Machine-learning estimates, not calculations

According to estimated r2SCAN+rVV10, a Nb2AlC (0001)/ZrIr3 (111) stack has a work per unit area to separate the interface into two free surfaces of 5.5 J/m^2.

At the estimated r2SCAN+rVV10 level, a Ba2CaWO6 (110)/SnF4 (001) stack shows a work per unit area to separate the interface into two free surfaces of 0.6 J/m^2.

According to estimated r2SCAN+rVV10, I-4 Ti3Ge(110) on Pm-3m TbHg(110) has a work per unit area to separate the interface into two free surfaces of 2.6 J/m^2.

According to estimated r2SCAN+rVV10, a BaZnF4 (110)/CsCuO (110) stack has a work per unit area to separate the interface into two free surfaces of 0.7 J/m^2.

At the estimated r2SCAN+rVV10 level, P63/mmc Co(0001) on Im-3m Fe(110) shows a work per unit area to separate the interface into two free surfaces of 5.3 J/m^2.

According to estimated r2SCAN+rVV10, a CoGe2 (110)/RbSmO2 (0001) stack (remark: this method failed a lab check: work of separation) has a work per unit area to separate the interface into two free surfaces of 0.6 J/m^2.

According to estimated r2SCAN+rVV10, a Ta (110)/Sn (110) stack has a work per unit area to separate the interface into two free surfaces of 2.9 J/m^2.

At the estimated r2SCAN+rVV10 level, a FePt (100)/CaCrO4 (100) stack (remark: this method failed a lab check: work of separation) shows a work per unit area to separate the interface into two free surfaces of 1.8 J/m^2.

According to estimated r2SCAN+rVV10, a PdGe (011)/NbSe2 (0001) stack has a work per unit area to separate the interface into two free surfaces of 1 J/m^2.

At the estimated r2SCAN+rVV10 level, a VIr3 (110)/NaInSe2 (10-14) stack (remark: this method failed a lab check: work of separation) shows a work per unit area to separate the interface into two free surfaces of 2 J/m^2.

According to estimated r2SCAN+rVV10, the interface between CuPd (110) and Sb2O3 (100) (remark: this method failed a lab check: a work of adhesion's change between two substrates) has a reversible work per unit area to separate the interface into two free surfaces of 0.7 J/m^2.

According to estimated r2SCAN+rVV10, a ZnF2 (100)/SnO2 (100) stack has a work per unit area to separate the interface into two free surfaces of 2.4 J/m^2.

At the estimated r2SCAN+rVV10 level, Cmcm ZrGe2(001) on Pm-3m KMgF3(100) (remark: this method failed a lab check: work of separation) shows a work per unit area to separate the interface into two free surfaces of 0.6 J/m^2.

At the estimated r2SCAN+rVV10 level, a Ca3WO6 (001)/monoclinic Al2O3 (100) stack shows a work per unit area to separate the interface into two free surfaces of 1.5 J/m^2.

According to estimated r2SCAN+rVV10, a ZrW2 (110)/SrGa4O7 (001) stack (remark: this method failed a lab check: work of separation) has a work per unit area to separate the interface into two free surfaces of 2.7 J/m^2.

According to estimated r2SCAN+rVV10, a Na3Sb (10-10)/trigonal La2O3 (0001) stack has a work per unit area to separate the interface into two free surfaces of 0.5 J/m^2.

At the estimated r2SCAN+rVV10 level, a SrAgP (10-10)/Cu2CdSiSe4 (010) stack shows a work per unit area to separate the interface into two free surfaces of 0.5 J/m^2.

At the estimated r2SCAN+rVV10 level, a TiH2 (101)/NiS (02-21) stack shows a work per unit area to separate the interface into two free surfaces of 1.9 J/m^2.

According to estimated r2SCAN+rVV10, the interface between AgMg (110) and MgO (001) (remark: this method failed a lab check: a work of adhesion's change between two substrates) has a reversible work per unit area to separate the interface into two free surfaces of 0.5 J/m^2.

According to estimated r2SCAN+rVV10, Pnma IrGe(101) on I4/mmm NbGa3(101) has a work per unit area to separate the interface into two free surfaces of 3 J/m^2.

At the estimated r2SCAN+rVV10 level, the interface between CuPd (110) and HfN (001) (remark: this method has passed no lab check, and failed one on pairs that react) shows a reversible work per unit area to separate the interface into two free surfaces of 3.4 J/m^2.

At the estimated r2SCAN+rVV10 level, the interface between Rh (111) and Nb-terminated Nb2AlC (0001) (remark: this method has passed no lab check, and failed one on pairs that react) shows a reversible work per unit area to separate the interface into two free surfaces of 6.1 J/m^2.

According to estimated r2SCAN+rVV10, a tetragonal MoO2 (100)/Ru2Si (010) stack has a work per unit area to separate the interface into two free surfaces of 2 J/m^2.

At the estimated r2SCAN+rVV10 level, a ThTe (110)/Cu2HgGeS4 (110) stack (remark: this method failed a lab check: work of separation) shows a work per unit area to separate the interface into two free surfaces of 1.9 J/m^2.